According to ML-r²SCAN+rVV10 shifted to the HSE06 gap, C₄₀H₂₈N₂NiO₆ [P1̄, no. 2] has an Abbe value of 13.2.
At the ML-r²SCAN+rVV10 shifted to the HSE06 gap level, C₁₅H₂₄CrN₃ [R3, no. 146] shows an Abbe value of 38.3.
According to ML-r²SCAN shifted to the HSE06 gap, RuMg₂Fe₂O₆ [P2₁2₁2₁, no. 19] has an Abbe value of 8.7.
At the ML-r²SCAN+U shifted to the HSE06 gap level, CoBe₂GeO₅ [C2/m, no. 12] shows an Abbe value of 49.3.
At the ML-r²SCAN shifted to the HSE06 gap level, LaAgCs₂H₆ [I4/mmm, no. 139] shows an Abbe value of 12.7.
At the ML-r²SCAN+rVV10 shifted to the HSE06 gap level, Si₁₄H₁₂N₂O₂ [Pc, no. 7] shows an Abbe value of 9.5.
According to ML-r²SCAN shifted to the HSE06 gap, Cr₂MgRaO₈ [P3̄m1, no. 164] has an Abbe value of 18.5.
At the ML-r²SCAN shifted to the HSE06 gap level, UO₁₀H₂S₂ [P2₁/c, no. 14] shows an Abbe value of 46.6.
At the ML-r²SCAN+rVV10 shifted to the HSE06 gap level, LaNa₂RbBr₆ [R3, no. 146] shows an Abbe value of 36.9.
At the ML-r²SCAN shifted to the HSE06 gap level, rubidium dimolybdate [P2₁/c, no. 14] shows an Abbe value of 25.2.
At the ML-r²SCAN+rVV10 shifted to the HSE06 gap level, CsLaS2 [R-3m] shows an Abbe value of 14.9.
At the ML-r²SCAN shifted to the HSE06 gap level, AlRaF₅ [C2/c, no. 15] shows an Abbe value of 114.